Learned estimates of DFT results for possibly hypothetical materials:

[ML-HSE06 + SOC] In0.4375Al0.4375Ga0.125P0.625Sb0.375/AlxGa1−xAs (x = 0.5) interface on InP(001) (remark: this method failed a lab check): barrier height for holes going from In0.4375Al0.4375Ga0.125P0.625Sb0.375 to Al0.5Ga0.5As = 0.13 eV
[ML-HSE06 + SOC] InP/In0.5Ga0.5As0.9375P0.0625 interface on InP(110) (remark: this method failed a lab check): barrier height for holes going from InP to In0.5Ga0.5As0.9375P0.0625 = -0.43 eV
[ML-HSE06 + SOC] In0.4375Al0.375Ga0.1875P/In0.75Ga0.25P0.75Sb0.25 interface on GaAs(110) (remark: this method failed a lab check): barrier height for holes going from In0.4375Al0.375Ga0.1875P to In0.75Ga0.25P0.75Sb0.25 = -1.02 eV
[ML-HSE06 + SOC] InAs0.9375P0.0625/Al0.875Ga0.125Sb on ZnSe0.3125Te0.6875(001) (remark: this method failed a lab check): barrier height for holes going from InAs0.9375P0.0625 to Al0.875Ga0.125Sb = -0.40 eV
[ML-HSE06 + SOC] In0.3125Al0.6875As0.5625P0.4375/In0.3125Al0.6875As on GaAs(001) (remark: this method failed a lab check): barrier height for holes going from In0.3125Al0.6875As0.5625P0.4375 to In0.3125Al0.6875As = -0.27 eV
[ML-HSE06 + SOC] Hg0.6875Zn0.3125S0.1875Se0.8125/HgxCd1−xSe (x = 0.4375) interface on CdTe(001) (remark: this method failed a lab check): barrier height for holes going from Hg0.6875Zn0.3125S0.1875Se0.8125 to Hg0.4375Cd0.5625Se = 0.20 eV
[ML-HSE06 + SOC] In0.25Ga0.75As0.75Sb0.25/AlSb interface on GaSb(110) (remark: this method failed a lab check): barrier height for holes going from In0.25Ga0.75As0.75Sb0.25 to AlSb = 0.14 eV
[ML-HSE06 + SOC] In0.25Al0.125Ga0.625N/In0.125Al0.75Ga0.125N interface on AlN(0001) (remark: this method failed a lab check): barrier height for holes going from In0.25Al0.125Ga0.625N to In0.125Al0.75Ga0.125N = 0.63 eV
[ML-HSE06 + SOC] Al0.625Ga0.375As0.4375P0.5625/Al0.9375Ga0.0625As0.25Sb0.75 interface on GaAs(001) (remark: this method failed a lab check): barrier height for holes going from Al0.625Ga0.375As0.4375P0.5625 to Al0.9375Ga0.0625As0.25Sb0.75 = -1.07 eV
[ML-HSE06 + SOC] Al0.3125Ga0.6875As0.125P0.875/AlAs0.125P0.875 on GaAs(001) (remark: this method failed a lab check): barrier height for holes going from Al0.3125Ga0.6875As0.125P0.875 to AlAs0.125P0.875 = 0.42 eV
[ML-HSE06 + SOC] In0.125Ga0.875As0.25Sb0.75/AlAs interface on GaSb(001) (remark: this method failed a lab check): barrier height for holes going from In0.125Ga0.875As0.25Sb0.75 to AlAs = 0.75 eV
[ML-HSE06 + SOC] InxGa1−xSb (x = 0.25)/In0.75Ga0.25As0.5625Sb0.4375 interface on GaSb(110) (remark: this method failed a lab check): barrier height for holes going from In0.25Ga0.75Sb to In0.75Ga0.25As0.5625Sb0.4375 = 0.33 eV